Surrogate-model predictions

crystal, symmetry, case, functional, result
monoclinic zirconium dioxide, -, Cuᵢ-B_Zr pair, estimated HSE06, binding energy (positive if they attract) (B_Zr(-1) + Cu_i(0) → B_Zr–Cu_i(-1)) 1.74 eV
beta-silicon nitride, -, O_N-Li_Si pair, estimated HSE06, binding energy (positive if they attract) (Li_Si(-2) + O_N(+1) → Li_Si–O_N(-1)) 2.72 eV
cubic copper(I) oxide, Pn3̄m, Feᵢ-Coᵢ pair, estimated HSE06, binding energy (positive if they attract) (Fermi level at the valence band's top) -1.16 eV
low quartz (silicon dioxide), -, Sc_Si-N_O pair, ML-predicted HSE06, binding energy (positive if they attract) (Fermi level at the conduction band's bottom) -1.61 eV
A-lanthana, -, F_O-Cl_O pair, surrogate HSE06, binding energy (positive if they attract) (Cl_O(+1) + F_O(+1) → Cl_O–F_O(+2)) -0.01 eV
gallium(III) nitride, -, Ta_Ga-C_N pair, ML-predicted HSE06, binding energy (positive if they attract) (C_N(-1) + Ta_Ga(+2) → C_N–Ta_Ga(+1)) 1.41 eV
gallium(III) arsenide, -, Feᵢ-Sb_Ga pair, surrogate HSE06, binding energy (positive if they attract) (Sb_Ga(+2) + Fe_i(0) + e⁻ → Sb_Ga–Fe_i(+1)) 0.09 eV
baddeleyite-type hafnia, -, Coᵢ-N_O pair, ML-estimated HSE06, binding energy (positive if they attract) (N_O(+5) + Co_i(+3) → N_O–Co_i(+8)) -2.35 eV
aluminum nitride, -, Hᵢ-Lu_Al pair, estimated HSE06, binding energy (positive if they attract) (Lu_Al(0) + H_i(-1) → Lu_Al–H_i(-1)) 0.5 eV
quartz-type germania, -, Br_O-B_Ge pair, ML-HSE06, binding energy (positive if they attract) (B_Ge(-1) + Br_O(+1) → B_Ge–Br_O(0)) 2.03 eV
silicon, -, Oᵢ-Feᵢ pair, estimated HSE06, binding energy (positive if they attract) (Fe_i(+1) + O_i(0) → Fe_i–O_i(+1)) 0.44 eV
tetragonal SrTiO3, I4/mcm, Ta on Ti's site next to W on Ti's site, surrogate HSE06, binding energy (positive if they attract) (Fermi level at the host's own trapped hole's level) -0.11 eV
monoclinic IGZO, P2/m, "Ti_Zn-Ag_Zn pair, an ordered alloy", ML-HSE06, binding energy (positive if they attract) (Ag_Zn(0) + Ti_Zn(+2) → Ag_Zn–Ti_Zn(+2)) 0.2 eV
2H-WS2, P63/mmc, Re on W's site next to Ta on W's site, estimated HSE06, binding energy (positive if they attract) (Re_W(+1) + Ta_W(-1) → Re_W–Ta_W(0)) 0.43 eV
4H-silicon carbide, -, Vac_C-Sn_C pair, ML-HSE06, binding energy (positive if they attract) (between neutral defects) 2.41 eV
zircon-type ZrSiO₄, -, Vac_O-Be_Zr pair, ML-estimated HSE06, binding energy (positive if they attract) (between neutral defects) 6.97 eV
fluorite calcium fluoride, -, P_F-Ga_F pair, surrogate HSE06, binding energy (positive if they attract) (Ga_F(+2) + P_F(+1) → Ga_F–P_F(+3)) 3.5 eV
hexagonal boron nitride, -, Crᵢ-Sn_B pair, estimated HSE06, binding energy (positive if they attract) (Sn_B(+1) + Cr_i(+2) → Sn_B–Cr_i(+3)) -1.43 eV
rhombohedral LAO, -, Mnᵢ-Re_La pair, surrogate HSE06, binding energy (positive if they attract) (Re_La(-1) + Mn_i(-1) → Re_La–Mn_i(-2)) 1.98 eV
θ-aluminum oxide, -, interstitial vanadium paired with a substitutional Nb impurity at the Al site, ML-predicted HSE06, binding energy (positive if they attract) (Nb_Al(+2) + vanadium_i(+2) → Nb_Al–vanadium_i(+4)) -1.63 eV
indium(III) phosphide, -, Y_In-Ga_In pair, ML-HSE06, binding energy (positive if they attract) (Fermi level at mid-gap) 0.02 eV
magnesia, -, Hᵢ-Sn_Mg pair, ML-estimated HSE06, binding energy (positive if they attract) (Sn_Mg(0) + H_i(+1) → Sn_Mg–H_i(+1)) 1.4 eV
monoclinic gallium(III) oxide, -, interstitial vanadium paired with a substitutional Nb impurity at the Ga site, estimated HSE06, binding energy (positive if they attract) (Nb_Ga(0) + vanadium_i(0) → Nb_Ga–vanadium_i(0)) 0.58 eV
cadmium telluride, -, Vac_Cd-Si_Cd pair, ML-predicted HSE06, binding energy (positive if they attract) (Si_Cd(+2) + v_Cd(0) → Si_Cd–v_Cd(+2)) 0.35 eV